Estimates, from a fitted model

compound | ML-estimated electron affinity [electronvolts]
CsZnN is 1.6
RbSi2F9 is 1.3
PbICl [Pnma] is 3.4
TbMgF5 is 0.9
K0.04In2.045S3 is 4.8
GaAs0.84P0.16 is 4.1
Zn0.8Sn1.2N2 is 4.7
Pt0.4Ru0.6S1.96 is 5.0
Zn0.6Sn1.4N2 is 4.4
SrAg2SnS4 is 4.3
NdZn9As7 is 3.8
BaCu2Ge0.46Sn0.54Se4 is 3.7
Sr2CaSe3 is 2.2
Sr3Al2Se2Te4 is 3.0
In0.15As0.85 is 4.4
S0.84Te0.16 is 4.0